ZrS3 (P2_1/m), Cl dopant on a S site by ML-DD-RSH-CAM (remark: further charges may be stable) -> transition level below conduction band (0/-1) 0.20 eV
Y3ZrTi2Ni8P8 (I4/mmm) by ML-r²SCAN -> bulk over shear modulus 1.87
Pr2O2S (P-3m1) by ML-r²SCAN -> isochoric specific heat at 298 K 0.313 J/(g K)
CrInGa15As20 (P-1) by ML-r²SCAN -> hydrostatic bulk modulus 64 GPa
C8H8CdN6S2 (P21/c), at 300 K by ML-r2SCAN+rVV10 -> frequency below which heat is carried (90%) 124 cm-1
K2Pb2Ge2O7 (P-3) by ML-r²SCAN -> zero point energy 55.7 meV/atom
BaCa2Sm2Ti5O16 (Cm) by ML-r²SCAN -> vibrational free energy (50 K) 63.2 meV/atom
Ca8Fe2O5(PO4)4 (C2) by ML-r2SCAN+U -> electron mass (along c) 19.2 m_e
NiAs3 (Cmcm) by ML-r²SCAN -> sunlight absorbed by an opaque piece 37.9 %
CaYHfSn (P4/mmm) by ML-r²SCAN -> resistivity times mean free path 23.6 ×10⁻¹⁶ Ω m²
GaAlO2Se (Cmc2_1), 300 K by ML-r²SCAN -> frequency below which heat is carried (90%) 254 cm-1
Cs2MgF4 (Pma2) by ML-r²SCAN -> vibrational free energy (50 K) 36.8 meV/atom
SrSnPtO5 (P-3m1) by ML-r2SCAN shifted to the HSE06 gap+SOC -> refractive index at long wavelengths 2.06
Ba6Sb2N (P2_1/c) by ML-r2SCAN+rVV10 -> lowest plasma frequency 0.75 eV
Sr8Y (I4/mmm) by ML-r²SCAN -> lowest plasma frequency 1.74 eV
RaLi2O4 (I4_1/a) by ML-r2SCAN+SOC -> r2SCAN gap with the coupling 2.70 eV
C2/m CuAl(11-2) on R-3m NaYS2(10-14), fit 2 by ML-r2SCAN+rVV10 with HSE06 band edges (remark: this method failed a lab check) -> hole barrier 2.51 eV
SrCa3Au4 (P4/mmm) by ML-r²SCAN -> volume 24.3 Å³ per atom
Y2Se3 (C2/m), neutral Y vacancy, yttrium chemical potential at its upper limit by ML-r²SCAN -> unrelaxed formation energy 8.9 eV
HfCr2 (P3m1) by ML-r²SCAN -> log moment slope with log volume 5.62
Pm-3m BaSnO3(100) on Pm-3m LaPd3(100) by ML-r2SCAN+rVV10 -> shortest distance across 2.35 Å
MgGe2B12 (Imma) by ML-HSE -> estimated least direct gap 2.73 eV
Y5Rh6In (Cmmm) by ML-r²SCAN -> states at the Fermi level 0.354 per eV per atom
Er2BeHgS5 (I-42d) by ML-r²SCAN (remark: 4f levels left out) -> estimated least direct gap slope with log volume 0.04 eV